Learned estimates of DFT results (not simulated directly):

ML-r2SCAN+rVV10 with HSE06 band edges run on P63/mmc Ti3AlC2(0001) on Pnma Ca3SiO(110), fit 3 (remark: this method failed a lab check) finished: electron barrier = 0.67 eV